Surrogate-model predictions (not calculations).

* orthorhombic FeFr2F6 (space group #40), temp. 300 K: ML-r2SCAN+U isotopically pure lattice thermal conductivity 0.59 W/(m K)